Machine-learning estimates, not calculations

{"compound": "Se(10-10) [P3_121]/BiOF(001) [P4/nmm] interface", "method": "ML-r²SCAN+rVV10", "ideal work of separation [J/m²]": 0.26}
{"compound": "SrZn2As2(10-11) [P-3m1]/LaOCl(001) [P4/nmm] interface", "method": "ML-r²SCAN+rVV10", "ideal work of separation [J/m²]": 0.4}
{"compound": "Ca3VN3(001) [Cmcm]/CuAlSe2(110) [I-42d] interface", "method": "ML-r²SCAN+rVV10", "ideal work of separation [J/m²]": 1.17}
{"compound": "Pnma YF3(101) on P4mm PbTiO3(100)", "method": "ML-r²SCAN+rVV10", "ideal work of separation [J/m²]": 0.82}
{"compound": "Mg(10-10) [P6_3/mmc]/ThIr5(11-21) [P6/mmm] interface", "method": "ML-r²SCAN+rVV10", "ideal work of separation [J/m²]": 3.38}
{"compound": "InTaO4(010) [P2/c]/Ba2ZnN2(110) [I4/mmm] interface", "method": "ML-r²SCAN+rVV10", "ideal work of separation [J/m²]": 1.71}
{"compound": "Fd-3m YNi2(111) on C2/c CaGa4O7(20-1)", "method": "ML-r²SCAN+rVV10", "remark": "this method failed a lab check: work of separation", "ideal work of separation [J/m²]": 3.4}
{"compound": "LaCuO3(10-14) [R-3c]/ZrSe3(001) [P2_1/m] interface", "method": "ML-r²SCAN+rVV10", "remark": "this method failed a lab check: work of separation", "ideal work of separation [J/m²]": 0.41}
{"compound": "Co2B(101) [I4/mcm]/BaTiO3(100) [P4mm] interface", "method": "ML-r²SCAN+rVV10", "remark": "this method failed a lab check: work of separation", "ideal work of separation [J/m²]": 1.81}
{"compound": "CoGe(001) [C2/m]/Mn2Au(001) [I4/mmm] interface", "method": "ML-r²SCAN+rVV10", "ideal work of separation [J/m²]": 3.72}
{"compound": "I4/mmm In(110) on Fm-3m NaCl(110)", "method": "ML-r²SCAN+rVV10", "remark": "this method failed a lab check: work of separation", "ideal work of separation [J/m²]": 0.28}
{"compound": "Li(111) [Im-3m]/NbIr3(111) [Pm-3m] interface", "method": "ML-r²SCAN+rVV10", "ideal work of separation [J/m²]": 2.96}